Machine-learning estimates.

We ran ML-r2SCAN on amorphous SiO2/HfO2 with a mixed-oxide dipole layer (75% Pm, 25% W) (remark: a learned potential made the glass; this method failed a lab check; the HfO2 is largely crystalline) and found that its threshold shift is -0.403 V.

We ran ML-r2SCAN on a Ca6Zn2O(001) slab (space group C2/m, monoclinic) and found that its surface energy is 0.57 J/m2.

When the interface of AlSb with ZnTe0.625S0.375, pseudomorphic on GaSb(001) is calculated with ML-HSE06 + SOC (remark: this method failed a lab check), the electron barrier from the first layer into the second is -0.48 eV.

We ran ML-r2SCAN on a learned potential's paths on boron vacancy hopping in Mg2B24C (space group P-4n2, tetragonal) (ion charge: 3, path: the easiest) and found that its migration barrier is 1.76 eV.